Values estimated by a neural network for possibly hypothetical materials (not calculations).

Crystal & Symmetry & System & Method & Remark & Result \\
\hline
Ba2TeSe3 & Pm & at 300 K & ML-r2SCAN+rVV10 & - & lattice thermal conductivity without isotope scattering 1.2 W/m-K \\
amorphous W$_{0.43}$Ta$_{0.26}$Si$_{0.11}$Se$_{0.2}$ & - & - & ML-r2SCAN+rVV10 & a learned potential made the glass & energy of formation ΔE$_f$ 0.0 eV atom⁻¹ \\
Nd3HoO6 & R-3 & - & ML-r2SCAN & - & formation enthalpy -3.7 eV atom⁻¹ \\
AlAuTi$_4$N$_2$ & P$\bar{6}$m2 & neutral vacancy on the N sublattice ($\mathrm{V_{N}}$), N-rich conditions & ML-r2SCAN & - & E$_{form}$ 4.7 eV \\
TiIn$_2$O$_3$ & I4$_1$/amd & - & ML-r2SCAN & - & predicted energy gap 0.4 eV \\
MgZrGeO5 & P-1 & (110) surface, from the bulk band edges & ML-r2SCAN & - & ionisation energy 7.8 eV \\
YZrNbB6 & P6mm & - & ML-r2SCAN & - & predicted energy gap 0.0 eV \\
hexagonal MoTe$_2$ (0001)/AlN (0001) (P6$_3$/mmc) interface & - & - & ML-r2SCAN+rVV10 & this method failed a lab check & work of separation per unit area 0.4 J/m^2 \\
Bi$_6$CeO$_{12}$ & P$\bar{1}$ & (001)-oriented surface, from the bulk band edges & ML-r2SCAN & - & ionisation energy 5.2 eV \\
P-3m1 Pr2O3(01-11) on P3221 SiO2(10-11), fit 2 & - & - & ML-r2SCAN+rVV10 & this method failed a lab check & work of separation per unit area 2.9 J/m^2 \\
ZnTiO$_3$ (zinc metatitanate) & Cmcm & N at the O position ($\mathrm{N_{O}}$) & ML-HSE06 & further charges may be stable & (+/0) level relative to the valence band maximum 1.1 eV \\
Ga$_6$Sn$_7$Mg$_4$ & Im$\bar{3}$m & - & ML-r2SCAN & - & formation enthalpy 0.1 eV atom⁻¹ \\